# ML estimates for possibly hypothetical materials (not first-principles results)

The (110) surface of AgCrSnO4 in Imma (from the bulk band edges) was studied in ML-HSE06 hybrid DFT, where its valence band maximum below the vacuum level equals 6.1 eV.
Within ML-r2SCAN meta-GGA, YGaO3 in Pnma is found to have an ion-clamped dielectric constant of 4.2.
Within ML-r2SCAN meta-GGA, Au and Pt on each other's sites in Y3Mg3PtAu2 in P-62m (charge: 0) is found to have an antisite pair formation energy (nearby sites) of 0.3 eV.
a P-4m2 InGaP2(100) [zincblende (110)]/I-42d CuInSe2(101) heterostructure was studied in ML-r2SCAN+rVV10 with HSE06 band edges, where its VBM of the film relative to the substrate equals -0.1 eV.